- monoclinic InLiP2O7 [P21], absolute temperature 300 K: ML-DFT (r2SCAN) lattice thermal diffusivity (D_lat) 1.43 mm²/s
- tetragonal BiCoYLa2 [P4/mmm]: ML-r²SCAN+rVV10 net spin moment 0.001 μ_B/atom